{"formula": "GaP/GaAs heterojunction (substrate: GaAs(001))", "xc": "ML-HSE06 + spin-orbit coupling", "remark": "this method failed a lab check", "conduction band offset ΔEc (positive if lower in GaP) [eV]": 0.0}
{"formula": "rhombohedral PbBiTe3", "sg": "R-3, no. 148", "case": "(02-21) slab", "xc": "ML-r2SCAN+rVV10", "surface energy [J/m²]": 0.3}
{"formula": "Hg0.1875Zn0.8125S0.125Te0.875/MgS on In0.625Ga0.375P(001)", "xc": "ML-HSE06 + spin-orbit coupling", "remark": "this method failed a lab check", "valence band offset ΔEv (positive if lower in MgS) [eV]": 2.5}
{"formula": "AsPS4", "sg": "P-1", "xc": "ML-r2SCAN and r2SCAN+rVV10", "ion-clamped dielectric constant": 5.1}
{"formula": "CsZrTiNbO7", "sg": "P-1", "xc": "ML-r2SCAN and HSE06", "static dielectric constant κ": 15}
{"formula": "tetragonal Mg2SnZrAs4", "sg": "I-4, no. 82", "case": "Nb substitutional on Zr", "xc": "ML-r2SCAN+rVV10 with HSE06 band edges", "remark": "further charges may be stable", "E(+1/0) - E_VBM [eV]": 0.9}
{"formula": "Co(Rh) alloy at 900 K", "xc": "ML-r²SCAN", "grain-boundary segregation free energy ΔG_seg [eV]": -0.2}
{"formula": "orthorhombic Cs2TiTe3Se", "sg": "Pbca, no. 61", "xc": "ML-r2SCAN and r2SCAN+rVV10", "ion-clamped dielectric constant": 6.5}
{"formula": "Tm4BTe3", "sg": "R-3m", "xc": "ML-GGA-PBEsol", "remark": "4f levels left out", "estimated bandgap energy [eV]": 0.0}
{"formula": "cubic CaAlBi", "sg": "F-43m, no. 216", "case": "neutral Ca vacancy defect, Ca-rich conditions", "xc": "ML-r2SCAN+rVV10", "defect formation energy [eV]": 1.5}
{"formula": "rhombohedral Mg15AlTe8S8", "sg": "R3m, no. 160", "case": "(01-12) slab", "xc": "ML-r²SCAN", "surface energy [J/m²]": 0.5}
{"formula": "monoclinic Sr6CuN2", "sg": "C2/m, no. 12", "xc": "ML-r2SCAN+rVV10", "estimated bandgap energy [eV]": 0.0}
{"formula": "β-(Al0.75In0.25)2O3/β-Al1.25In0.5Ga0.25O3 heterojunction (substrate: β-Al0.5In0.25Ga1.25O3(−201))", "xc": "an ML model of a dielectric-dependent hybrid + spin-orbit coupling", "remark": "this method failed a lab check", "conduction band offset ΔEc (positive if lower in β-Al1.5In0.5O3) [eV]": -0.4}
{"formula": "AlAs/AlAs0.75Sb0.25 on GaAs(001)", "xc": "ML-HSE06 + spin-orbit coupling", "remark": "this method failed a lab check", "valence band offset ΔEv (positive if lower in AlAs0.75Sb0.25) [eV]": -0.5}
{"formula": "amorphous tin indium hafnium gallium oxide (In/(Sn+In+Hf+Ga) = 0.17, Hf/(Sn+In+Hf+Ga) = 0.15, Ga/(Sn+In+Hf+Ga) = 0.08)", "xc": "ML-r2SCAN+rVV10", "remark": "a learned potential made the glass", "formation energy [eV atom⁻¹]": -2.1}
{"formula": "MgGeN2(120)/GaBO3(10-14)", "xc": "ML-r2SCAN+rVV10 with HSE06 band edges", "valence band offset ΔEv (positive if lower in GaBO3) [eV]": 2.1}